Neural-network predictions for materials that may not exist (not calculations).

compound & space group & case & method & remark & result \\
\hline
Sn(100) coating on Mo2C(111) & - & - & ML-r2SCAN+rVV10 & this method failed a lab check & work of separation (WoS) 2.53 J/m2 \\
C4H4N6S2 & C2/c & (11-1) surface & ML-r2SCAN+rVV10 & - & E_vac − E_VBM 6.30 eV \\
cubic InSb(100) on top of cubic CsCl(110) & - & - & ML-r2SCAN+rVV10 & this method failed a lab check & work of interfacial separation 0.29 J/m2 \\
Pt2 Te3 Ti1 & C2/m, no. 12 & (010)-oriented surface & ML-r2SCAN+rVV10 & - & surface energy per unit area 0.50 J/m2 \\
Ag1 Ga1 Te3 Zn1 & Cm, no. 8 & neutral point defect V_Te, Te-rich growth conditions & ML-r2SCAN+rVV10 & - & E_f 1.98 eV \\
As(0001)/1L-GaS & - & - & ML-r2SCAN+rVV10 with HSE06 band edges & this method failed a lab check & Schottky barrier Φn 0.76 eV \\
amorphous Se62Y17Sc15Ti6 oxide & - & - & ML-r2SCAN & a learned potential made the glass & formation energy per atom -2.19 eV atom⁻¹ \\
largely disordered Sc3Ni deposited on ZrO2 & - & - & ML-r2SCAN & a learned potential made the glass; this method failed a lab check & eWF 3.53 eV \\